The following values are all machine-learning estimates of the named functional's results, rather than calculations or measurements. Some random noise has been added.

The pair binding strength (energy by which the neutral pair lies below its separate neutral constituents) obtained with estimated HSE06 for the Ru_i defect with substitutional Re on the Mo site as its nearest neighbour in MoS2 (P63/mmc) is 0.8 eV.
Estimated HSE06 puts the neutral complex binding energy for substitutional Pd in the first coordination shell of Au occupying one Si site in Si at about 0.6 eV.
The interface segregation energy for a single Na interstitial located at the Ge(110)/Rh boundary (remark: an idealized interface), according to estimated r2SCAN, is -1.47 eV.
Note on rhombohedral MoB2-type MoB2(10-14) coated with Be(0001), with O at an areal density of 5.7 nm^-2 at the boundary (remark: this method has passed no lab check, and failed one on pairs that react): relaxed work of adhesion with estimated r2SCAN+rVV10 is 1.7 J/m2.
The binding energy (drop in energy from two distant neutral defects to one neutral pair) obtained with estimated HSE06 for the C-on-P substitution as a nearest neighbour of an extra C atom between lattice sites in zinc-blende InP is about 2.8 eV.
For C at a site normally held by O paired with Si occupying one O site at nearest-neighbour distance in LaAlO3, we find the estimated HSE06 pair stabilization energy (energy saved by combining two neutral defects into a neutral complex) to be 3.0 eV.
We report the estimated r2SCAN segregation energy (energy change on moving the dopant from inside the semiconductor to its most stable interface site) for C substituting for Si at the plane of contact between Au and Si(111) (remark: an idealized interface) as -0.6 eV.
When the Na-on-Ge substitution with Ca substituting for Ge as its nearest neighbour in Ge (Fd-3m) (remark: all defects neutral) is treated with estimated HSE06, the binding energy is 2.94 eV.
